Learned estimates of DFT results (not first-principles results).

1. YB3O6 (C2): ML-r²SCANh electronic part of the relative permittivity (εel) 2.74
2. Al6Mg3Ca3N10 (P2, no. 3): ML-r²SCANh electronic part of the relative permittivity (εel) 4.50
3. GeSi2N4 (Fd-3m, no. 227): ML-DFT-HSE06 electronic part of the relative permittivity (εel) 5.06
4. Na3InP2S8 (C2/c, no. 15): ML-DFT-HSE06 electronic part of the relative permittivity (εel) 4.19
5. orthorhombic NbAgO3 (Pbcm, no. 57): ML-r²SCAN+U and HSE06 electronic part of the relative permittivity (εel) 5.67
6. Pd2Be4Se5S (P-4m2, no. 115): ML-r²SCAN and r²SCAN+rVV10 electronic part of the relative permittivity (εel) 7.91
7. CsScP2S7 (C2): ML-DFT-r2SCAN ε∞ (r2SCAN) 4.49
8. CoFeAu2O4 (P2/m): ML-DFT-HSE06 electronic part of the relative permittivity (εel) 8.9
9. Y2BaTe4 (C2/c, no. 15): ML-DFT-r2SCAN ε∞ (r2SCAN) 7.13
10. LaO3 (Cmcm, no. 63): ML-DFT-HSE06 electronic part of the relative permittivity (εel) 4.72
11. FeMgYSrO6 (Pc, no. 7): ML-DFT-r2SCAN electronic part of the relative permittivity (εel) 6.18
12. InScZnSe3 (P2_1/m, no. 11): ML-DFT-HSE06 electronic part of the relative permittivity (εel) 8.1
13. CdAg2Si2S6 (Fdd2, no. 43): ML-DFT-r2SCAN ε∞ (r2SCAN) 5.39
14. NbUCsO6 (P2_1/c, no. 14): ML-DFT-r2SCAN electronic part of the relative permittivity (εel) 3.60
15. Nb2Ni4O9 (P-3c1, no. 165): ML-r²SCAN+U and HSE06 electronic part of the relative permittivity (εel) 4.86
16. YPSe2O2 (P-1): ML-r²SCAN and r²SCAN+rVV10 electronic part of the relative permittivity (εel) 4.74
17. Y2Rb3Cl9 (R-3c, no. 167): ML-DFT-HSE06 electronic part of the relative permittivity (εel) 2.67
18. TiMnRhSi (F-43m): ML-DFT-HSE06 electronic part of the relative permittivity (εel) 20.6
19. Rh4InTl3Rb8O16 (Imm2, no. 44): ML-DFT-r2SCAN ε∞ (r2SCAN) 5.16
20. AgLi4Cl5 (P3m1, no. 156): ML-DFT-r2SCAN ε∞ (r2SCAN) 2.60
21. CaTi2TePtO9 (C2/c): ML-DFT-HSE06 electronic part of the relative permittivity (εel) 4.80
22. InGdBa4O8 (Cmmm, no. 65): ML-DFT-HSE06 electronic part of the relative permittivity (εel) 3.97
23. PaRbSiGeO6 (C2/c, no. 15): ML-DFT-HSE06 electronic part of the relative permittivity (εel) 3.12
24. CoTa3P6O24 (P1, no. 1): ML-DFT-HSE06 electronic part of the relative permittivity (εel) 3.10
25. Zn2SiO4 (R-3): ML-DFT-r2SCAN ε∞ (r2SCAN) 2.99
26. Au32SeS15 (C2/c, no. 15): ML-DFT-HSE06 electronic part of the relative permittivity (εel) 7.54
27. VCuCs2O4 (Fddd, no. 70): ML-DFT-r2SCAN ε∞ (r2SCAN) 3.39
28. Y2Sb2As2O9 (P-1, no. 2): ML-DFT-r2SCAN ε∞ (r2SCAN) 4.05
29. CaPtLi2O4 (Pmn2_1, no. 31): ML-DFT-r2SCAN ε∞ (r2SCAN) 4.59
30. Al2HgMgGeTe3 (Pc, no. 7): ML-DFT-r2SCAN ε∞ (r2SCAN) 8.8
31. Sc2Ba2O5 (P4/mmm, no. 123): ML-DFT-r2SCAN ε∞ (r2SCAN) 4.23
32. Gd2O2(SeO4) (C2/c): ML-DFT-r2SCAN electronic part of the relative permittivity (εel) 3.88